Estimated by a model fitted to DFT

With surrogate r2SCAN+rVV10, we obtain for Sc(0001) on TaN(10−11) (ε-TaN structure) (remark: this method has passed no lab check, and failed one on pairs that react) an ideal work of separation (W_sep) of 4.05 J m⁻².
With surrogate r2SCAN+rVV10, we obtain for a Ta2N(10-10)/TaN(11-20) (P-6m2) junction a separation work of 4.49 J m⁻².